Machine-learning estimates, not calculations

We ran ML-r2SCAN+rVV10 on a film of Heusler Co₂MnGe(110) on tetragonal Sr₂TiO₄(001) (remark: this method failed a lab check: work of separation) and found that its separation work is 1.3 J m⁻².

We ran ML-r2SCAN+rVV10 on the Nb-terminated Nb₂AlC(0001) (211 MAX structure)/Zn(0001) interface (remark: this method has passed no lab check, and failed one on pairs that react) and found that its ideal work of separation (W_sep) is 3.4 J m⁻².

When a film of tetragonal FePt(001) on hexagonal BeO(101̄0) is calculated with ML-r2SCAN+rVV10 (remark: this method failed a lab check: work of separation), the separation work is 1.3 J m⁻².

When a film of fcc Cu(110) on tetragonal Ba₃SiO₅(110) is calculated with ML-r2SCAN+rVV10 (remark: this method failed a lab check: work of separation), the separation work is 1.2 J m⁻².

When a film of body-centered tetragonal In(001) on tetragonal SrTiN₂(001) is calculated with ML-r2SCAN+rVV10 (remark: this method failed a lab check: work of separation), the separation work is 0.7 J m⁻².

When a film of orthorhombic Ag₂BaSnS₄(100) on zinc-blende BeTe(111)B is calculated with ML-r2SCAN+rVV10, the separation work is 0.8 J m⁻².

We ran ML-r2SCAN+rVV10 on the C(110) (diamond structure)/In(101) interface (remark: this method failed its lab check) and found that its ideal work of separation (W_sep) is 2.2 J m⁻².

We ran ML-r2SCAN+rVV10 on the GeO₂(110) (rutile structure)/CuAu(101) interface (remark: this method failed a lab check: a work of adhesion's change between two substrates) and found that its ideal work of separation (W_sep) is 0.9 J m⁻².